Rough figures, taken from calculations and perturbed at random.

Approximate HSE | F as an interstitial at the interface of Ge on Si(110) (1.59×10¹⁴ per cm²) | segregation energy relative to bulk germanium | about -0.1 eV
For the ε(0/-) − Ev of Ba on Hf's site next to Lu on Hf's site in monoclinic HfO2 (P21/c) (remark: the host may rearrange around Ba_Hf–Lu_Hf(0); the host may rearrange around Ba_Hf–Lu_Hf(-1)), approximate r²SCAN yields about -0.1 eV.
Applied to 1L-SnSe2/1L-W0.75Mo0.25Te2 (remark: unreliable, as it has next to no gap), approximate r2SCAN+rVV10 with HSE06 band edges gives the CBM of the top layer relative to the bottom layer as about -0.9 eV.
This section concerns an O–Ge defect pair (ON–GeGa) in hexagonal gallium nitride, whose metastable ε(+/0) − Ev in approximate r²SCAN is 1.6 eV.
In the approximate r²SCAN description of the Re–vacancy pair moving on the Ta sublattice in bcc tantalum, the vacancy–solute binding energy (positive values indicate attraction) is about 0.19 eV.
